β-Al0.75Ga1.25O3/β-AlIn0.5Ga0.5O3 on β-AlIn0.5Ga0.5O3(001); an ML model of a dielectric-dependent hybrid with spin–orbit coupling (remark: this method failed a lab check); valence band offset Ev(first layer) − Ev(second layer): 0.00 eV
Mn4TaIn5 [P4/mmm, no. 123]; ML-r²SCAN; ΔHf: 0.00 eV atom⁻¹
Mg2InSbN4 [Pmn2_1, no. 31], W_Sb center; ML-r2SCAN with HSE06 band edges (remark: further charges may be stable); (+/0) charge transition level above the VBM: 2.24 eV
InCr2CuS4 [Cmc21], In vacancy; ML-DD-RSH-CAM (remark: further charges may be stable); (0/-) charge transition level above the VBM: 0.16 eV
non-crystalline BaSiOx (Ba:Si = 62:38); ML-r²SCAN (remark: a learned potential made the glass); ε(0): 12.6
TiNb4VO7 [C2/m, no. 12]; ML-r2SCAN+U; incompressibility: 206 GPa
ZnFe2S4 [Fd-3m, no. 227], pair of Fe_Zn and Zn_Fe antisite defects, charge: 0; ML-r²SCAN; E_f (close antisite pair): 0.52 eV
Dy3Fe2B10 [P2/m, no. 10], (001)-oriented surface; ML-r²SCAN; work function φ: 3.28 eV
ReB2 on Si(110); ML-r²SCAN; interfacial energy: 2.21 J/m^2
Ba2MnS4 [I4/mmm]; ML-r2SCAN+rVV10; Drude plasma frequency: 2.30 eV
bilayer of AgTe2Br; ML-r2SCAN+rVV10 (remark: this method failed a lab check); separation energy per unit area: 0.343 J/m^2
LiLaYNb2Si3 [P-6m2, no. 187]; ML-r²SCAN; modulus of rigidity: 63 GPa
AgKTeCl4 [Pmmm]; ML-r2SCAN+rVV10; electron band mass: 0.83 mₑ
In6H7Br2N [Cc, no. 9]; ML-r2SCAN+rVV10; hole eff. mass: 1.88 mₑ
Sc4HfRh5 [I-42m, no. 121]; ML-r²SCAN; Drude plasma frequency: 4.61 eV
LaPt2/O-terminated diamond(100) stack; ML-r2SCAN with HSE06 band edges (remark: this method failed a lab check); n-type SBH: 4.08 eV